Learned estimates of DFT results for known or invented materials (not first-principles results):

With ML-r2SCAN+rVV10, we obtain for Ga₂TeS₄ [I4/m, #87] a hole mass (along c) of 1.45 m_e.
Calculations on Mn₂(SeO₄)₃ [R3̄, #148] with ML-HSE yield a predicted least direct gap of 3.01 eV.
With ML-r2SCAN+rVV10, we obtain for BaSb2O4 [C2/m] (at 300 K) a four phonon percent of heat carrying phonons scattering of 11.0.
With ML-r²SCAN, we obtain for Zr₂P₄Pd₇O₇ [P4/mmm, #123] a rms Fermi velocity of 4.30 ×10⁵ m/s.
Calculations on NiMnSb(111)/tetragonal ZrO₂(001) with ML-r2SCAN+rVV10 yield a shortest distance across of 1.95 Å.
Calculations on CaZnTeS [R3m, #160] (at 300 kelvin) with ML-r2SCAN+rVV10 yield a median lifetime (heat carriers) of 12.1 ps.
Calculations on Rb₂U₃O₈(AsO₃)₄ [P1̄, #2] with ML-r2SCAN shifted to the HSE06 gap with spin–orbit coupling yield a birefringence at 589 nm of 0.065.
With ML-r²SCAN, we obtain for YMg₂Sc₃Mn₆N₄ [P4mm, #99] a reflectance (650 nm) of 47.0 %.
Calculations on LiSrYS₃ [C2/m, #12] with ML-r²SCAN yield a net magnetic moment of 0.000 μB/atom.
Calculations on Cl on O's site in Ba2Sc2(B2O5)(BO3)2 [C2/c] with ML-DD-RSH-CAM (remark: further charges may be stable) yield a transition level below conduction band (0/-1) of 1.33 eV.
With ML-r2SCAN, against HSE06's band edges, we obtain for the Al_Ta defect in Li₂TaNbO₆ [R3, #146] a defect's deepest level, from the nearer band edge of 1.56 eV.
Calculations on the Kᵢ defect in LiTlSe [P4/nmm, #129] with ML-r2SCAN+rVV10, against HSE06's band edges yield a defect's deepest level, from the nearer band edge of 0.176 eV.